These calculated values have been blurred a little, so none is exact

Within approximate HSE06, P on Te's site next to a vacancy of Te in zinc-blende ZnTe (remark: the host may rearrange around P_Te–v_Te(-1); P_Te–v_Te can rearrange into a lower defect; v_Te can rearrange into a lower defect) is found to have a binding energy evaluated at the conduction band's bottom of 0.29 eV.
A complex of Y at a Zr site and Y replacing a Zr atom in HfZrO4 (Pc) (an ordered alloy) was studied in approximate HSE06 (remark: the host may rearrange around Y_Zr–Y_Zr(+1); the host may rearrange around Y_Zr(+1)), where its binding energy of the complex formed via Y_Zr(0) + Y_Zr(+1) → Y_Zr–Y_Zr(+1) equals 1.13 eV.
N on C's site next to a vacancy of C in diamond (C) was studied in approximate HSE06, where its charge-conserving binding energy for N_C(+1) + v_C(-1) → N_C–v_C(0) equals 3.53 eV.
C on B's site next to N on B's site in h-BN was studied in approximate HSE06, where its binding energy, neutral complex from neutral partners equals 0.3 eV.
Within approximate HSE06, Sr on La's site next to interstitial H in rhombohedral LaAlO3 is found to have a binding energy (positive if they attract) (Fermi level at mid-gap) of 0.35 eV.
The nearest-neighbour configuration of F at a site normally held by O and N substituting for O in rock-salt MgO was studied in approximate HSE06, where its binding energy of the +1 complex equals -0.33 eV.
N on O's site next to N on O's site in wurtzite ZnO was studied in approximate HSE06 (remark: the host may rearrange around N_O–N_O(+3); the host may rearrange around N_O(+3)), where its binding energy evaluated at the valence band's top equals 2.25 eV.
Ca occupying one Al site adjacent to C on the O sublattice in α-Al2O3 was studied in approximate HSE06, where its pair binding energy (C_O(-1) + Ca_Al(-1) → C_O–Ca_Al(-2)) equals -0.78 eV.